(-111) Ca2Fe3Se8 surface (P-1, #2), from the bulk band edges; ML-HSE06; ionization potential: 5.69 eV
AsCo2O6Ta (P21/m, #11); ML-HSE06; electronic permittivity: 4.46
ScCu3P2 (C2/m), (110) surface; ML-r²SCAN; work function: 4.39 eV
Ba3PdNi2 (C2/m), (100) surface; ML-r²SCAN; work function: 2.37 eV
film of RbPrSe2(10-11) on Sc2Se3(001); ML-r²SCAN+rVV10 with HSE06 band edges (remark: 4f levels left out); valence offset (film less substrate): -0.49 eV
Fe28Ir7NiRu4 (I4/m, #87); ML-r²SCAN; formation energy: -0.10 eV/atom
MnNiO8P2 (Cm, #8); ML-r²SCAN+U; shear modulus: 62 GPa
(10-12) Al6CoLaPdZr2 surface (P-3m1, #164); ML-r²SCAN; work function: 3.86 eV
AsFe2O5 (C2, #5); ML-HSE06; estimated band gap: 1.37 eV
InLaMgO4 (Imma, #74); ML-r²SCANh; estimated band gap: 3.73 eV
Bi3BrO4 (C2/c, #15); ML-HSE06; electronic permittivity: 4.87
KMnF3(100)/hexagonal MoTe2(0001) interface; ML-r²SCAN+rVV10 (remark: this method failed a lab check); work of separation: 0.40 J/m²
AuRhZn (P-62m, #189); ML-r²SCAN; estimated band gap: 0.00 eV
(10-12) RbTl surface (P3, #143); ML-r²SCAN; work function: 2.07 eV
AlN(000-1) covered by Ta5B6; ML-r²SCAN with HSE06 band edges (remark: this method failed a lab check); electron barrier: 2.20 eV
Cu20Pb2Sm2Sn3Zn3 (P4mm, #99); ML-r²SCAN (remark: without LO-TO splitting); highest zone-center phonon: 255 cm-1
F6O16Rb2SiW4Zn4 (P-1, #2); ML-r²SCANh (remark: without LO-TO splitting); highest zone-center phonon: 1039 cm-1
NiGe(101)/Ag3PO4(100); ML-r²SCAN+rVV10 with HSE06 band edges (remark: this method failed a lab check); electron barrier: 0.34 eV
(10-11) Se3Tb4 surface (R-3m, #166); ML-r²SCAN; work function: 3.01 eV
(10-10) GdRbTe2 surface (P63/mmc, #194); ML-r²SCAN; surface energy: 0.35 J/m2
Al6LaNaSnV16 (P3m1, #156); ML-r²SCAN; resistivity at 300 K: 178 μΩ cm
non-crystalline (Bi2O3)0.59(In2O3)0.21(Ga2O3)0.2; ML-r²SCAN (remark: a learned potential made the glass); static dielectric constant: 21.2
HCoO2 (I-42d); ML-r²SCAN+U+rVV10; shear modulus: 28.6 GPa
TaS2/1L-α-In2Se3 (octahedral In down); ML-r²SCAN+rVV10 with HSE06 band edges (remark: this method failed a lab check); electron barrier: 0.65 eV